ML estimates for materials that may not exist.

cubic CaIr7O12 (space group No. 204), neutral vacancy on the Ir sublattice, Ir-rich limit by ML-r²SCAN+U -> defect formation enthalpy ΔHf 0.3 eV
AlSb (space group Cm) by ML-evGW0 -> estimated energy gap 2.0 eV
R-3m RbPrSe2(10-11) on Pm-3m TlCl(110) by ML-r²SCAN+rVV10 with HSE06 band edges (remark: 4f levels left out) -> hole barrier from RbPrSe2 into TlCl 0.7 eV
rhombohedral CaDy10Y5S20 (space group No. 160) by ML-r2SCAN (remark: 4f levels left out) -> estimated energy gap 0.0 eV
monoclinic NaCrV4O12 (space group No. 15), (11-1) face by an ML model of the study of adsorption in HSE06+D4 (starting from r²SCAN's structures) -> H2O adsorption energy (HSE06+D4) -1.2 eV
orthorhombic CuHgTeBr (space group No. 51), interstitial H by an ML model of the study of a defect (r²SCAN, against HSE06's band edges) (remark: further charges may be stable) -> defect formation energy at mid-gap under the most favorable growth conditions 1.4 eV
tetragonal Zn2SnHfN4 (space group No. 82), temperature: 300 by ML-r2SCAN -> r2SCAN-BTE orientationally averaged lattice thermal conductivity at 300 K in the isotopically pure limit 34 W/mK
GdCN2 (space group R-3c) by ML-r2SCAN -> shear modulus G 25 GPa